# Learned estimates of DFT results for possibly hypothetical materials (not simulated directly)

intermetallic BaCu2Al (R-3m) / ML-r2SCAN meta-GGA / DOS(E_F): 0.53 per eV per atom
intermetallic Sm3Zn2Al (P4/mmm) / ML-r2SCAN meta-GGA / DOS(E_F): 0.8 per eV per atom
intermetallic YCo4Ir (R-3) / ML-r2SCAN meta-GGA / DOS(E_F): 0.9 per eV per atom
Lu2 O3 S1 Sn6 Y2 (P-62m) / ML-r²SCAN+rVV10 / DOS(E_F): 0.24 per eV per atom